Predictions of a model fitted to DFT for materials that may not exist (not simulated directly).

When a neutral Se vacancy in Rb4Fe3SbSe8 in P2/c (Se-rich) is calculated with ML-r2SCAN, the E_form is 1.81 eV.
When a neutral vacancy on the Zn sublattice in ZnNi₂P in Pnma, no. 62 (μ_Zn at the Zn-rich limit) is calculated with ML-r2SCAN, the E_form is 0.90 eV.
We ran ML-r2SCAN on a neutral vacancy on the Mg sublattice in Mg₂₆CaO₂₇ in Fm-3m, no. 225 (μ_Mg at the Mg-rich limit) and found that its E_form is 8.68 eV.
We ran ML-r2SCAN+rVV10 on a neutral vacancy on the Se sublattice in Rh₂Y₄Se₉ in P4/mmm, no. 123 (μ_Se at the Se-rich limit) and found that its E_form is 1.68 eV.
We ran ML-r2SCAN on a neutral vacancy on the Ba sublattice in Re₂Ba in P6₃/mmc, no. 194 (μ_Ba at the Ba-rich limit) and found that its E_form is 1.32 eV.
When a neutral vacancy on the N sublattice in B₅FeCr₆N₁₂ in P-1, no. 2 (μ_N at the N-rich limit) is calculated with ML-r2SCAN, the E_form is 2.06 eV.
We ran ML-r2SCAN on a neutral Ba vacancy in Ba4ZnSi3 in I4/mmm (Ba-rich) and found that its E_form is 1.86 eV.
When a neutral vacancy on the Se sublattice in ordered CdTe₀.₅Se₀.₅ in P3m1, no. 156 (μ_Se at the Se-rich limit) is calculated with ML-r2SCAN+rVV10, the E_form is 2.94 eV.
When a neutral vacancy on the Sr sublattice in Y₂SrBaS₅ in Pnnm, no. 58 (μ_Sr at the Sr-rich limit) is calculated with ML-r2SCAN, the E_form is 7.25 eV.
When a neutral vacancy on the Na sublattice in WScMgNaO₆ in P2₁, no. 4 (μ_Na at the Na-rich limit) is calculated with ML-r2SCAN, the E_form is 5.14 eV.
When a neutral vacancy on the Al sublattice in AlCo in P6/mmm, no. 191 (μ_Al at the Al-rich limit) is calculated with ML-r2SCAN, the E_form is 2.92 eV.
We ran ML-r2SCAN on a neutral S vacancy in MgNb3S6 in P6322 (S-rich) and found that its E_form is 3.63 eV.
We ran ML-r2SCAN+rVV10 on a neutral vacancy on the U sublattice in UNiKS₃ in Cmcm, no. 63 (μ_U at the U-rich limit) and found that its E_form is 5.66 eV.
We ran ML-r2SCAN+rVV10 on a neutral vacancy on the S sublattice in VLiRb₂S₄ in Fddd, no. 70 (μ_S at the S-rich limit) and found that its E_form is 3.26 eV.
When a neutral vacancy on the Mn sublattice in Fe₇Mn₆ in R-3m, no. 166 (μ_Mn at the Mn-rich limit) is calculated with ML-r2SCAN, the E_form is 1.66 eV.
We ran ML-r2SCAN on a neutral vacancy on the Zr sublattice in Zr₂BaO₅ in Cmmm, no. 65 (μ_Zr at the Zr-rich limit) and found that its E_form is 15.03 eV.